crystal; space group; system; theory; remark; result
Tl2NiIrO6; #12; -; ML-DFT-HSE06; -; estimated band gap 0.19 eV
TiOs2; #180; Os_Ti–Ti_Os double antisite, charge: 0; ML-DFT-r2SCAN; -; energy to exchange two nearby atoms 0.99 eV
Sr2ZnRhO5; #36; -; ML-DFT-r2SCAN; -; estimated band gap 0.07 eV
Hf2N2Te; #11; S dopant on a N site; ML-DFT-HSE06; further charges may be stable; transition level above valence band (+1/0) 1.50 eV
Y15BiIr6Au; #204; -; ML-DFT-r2SCAN; -; shear modulus 26.8 GPa
CsMoO2F3; Imma; (101) surface, from the bulk band edges; ML-DFT-HSE06; -; ionization energy 8.14 eV
DyVGaF9; #15; -; ML-r2SCAN+U; -; shear modulus 38.0 GPa
CoCr; #51; (100) surface plane; ML-DFT-r2SCAN; -; work function 4.71 eV
Ba2Bi2O5; #14; (10-2) surface plane, from the bulk band edges; ML-DFT-HSE06; -; ionization energy 4.47 eV
Y4Mo4O11; #55; -; ML-DFT-HSE06; -; estimated band gap 1.01 eV
Zr3GeO8; Cm; at 300 K; ML-DFT-r2SCAN; -; isotopically pure lattice thermal conductivity 4.3 W/(m K)
a-Ni52Co48; -; -; ML-DFT-r2SCAN; a learned potential made the glass; density 8.95 g/cm³
Sr2BeAs2; #36; -; ML-DFT-HSE06; -; estimated band gap 1.21 eV
RbSr2SbO5; #71; missing O atom; ML-DD-RSH-CAM; further charges may be stable; transition level above valence band (+1/0) 3.96 eV
PbGe3O8; #154; -; ML-DFT-r2SCAN; -; electronic permittivity by r2SCAN 3.33
face-centered tetragonal indium metal; -; dilute Ru dopant; ML-DFT-r2SCAN; -; heat of solution from its element 1.27 eV
a-SiO2/a-HfO2 heterostructure with a ternary oxide interlayer of 75 cation% In and 25 cation% Ra; -; -; ML-DFT-r2SCAN; "a learned potential made the glass; this method failed a lab check; the HfO2 is largely crystalline"; threshold shift -0.572 V
PbHf2SiO8; #121; -; ML-DFT-r2SCAN; -; estimated band gap 1.72 eV
HfW2 on F-terminated diamond(001); -; -; ML-DFT-r2SCAN; -; interface energy -1.33 J/m²
Zn8SnSi7Sb16; I-4; (114) surface; ML-DFT-r2SCAN; -; surface energy 0.65 J/m2
LiSi2N3; #36; Al dopant on a Si site; ML-DFT-HSE06; further charges may be stable; transition level above valence band (0/-1) 0.85 eV
Sc3NCl3; #148; -; ML-r2SCAN+rVV10; -; plasma frequency 1.60 eV
CsK2Rb3Mg4H14; #1; -; ML-DFT-r2SCAN; -; static dielectric constant 8.7
non-crystalline 44Al2O3–39.4La2O3–16.5SiO2 (mol%); -; -; an ML model of a learned potential; -; density 4.54 g/cm³